ML-r2SCAN+rVV10 shifted to the HSE06 gap predicts that C3Cl12AlP [P21/m] has an absorption threshold for vertical transitions at α = 1 μm⁻¹ of 5.6 eV. ML-r2SCAN+rVV10 shifted to the HSE06 gap predicts that C₁₄H₁₄BrNO₄ [#2] has an absorption threshold for vertical transitions at α = 1 μm⁻¹ of 3.6 eV. ML-r2SCAN shifted to the HSE06 gap + SOC gives UO₂(SO₃) [#11] an absorption threshold for vertical transitions at α = 1 μm⁻¹ of 3.3 eV. ML-r2SCAN+rVV10 shifted to the HSE06 gap gives Li₃Ba₂USe₆ [#30] an absorption threshold for vertical transitions at α = 1 μm⁻¹ of 2.2 eV.